Zr$_2$InSiN$_5$ in Pbcn, N interstitial (N$_{\mathrm{i}}$) | ML-r2SCAN with HSE06 band edges (remark: further charges may be stable) | transition level above valence band (0/-1) 1.7 eV
Ba2Nb2O7 in C2/m, interstitial O | ML-r2SCAN with HSE06 band edges (remark: further charges may be stable) | transition level above valence band (0/-1) 2.8 eV
WGd$_2$O$_6$ in P2$_1$2$_1$2$_1$, H in an interstitial position (H$_{\mathrm{i}}$) | ML-hybrid DFT (HSE06) (remark: further charges may be stable) | transition level above valence band (0/-1) 4.5 eV
BaGeO3 in P212121, S on Ge's site | ML-r2SCAN with HSE06 band edges (remark: further charges may be stable) | transition level above valence band (0/-1) 4.0 eV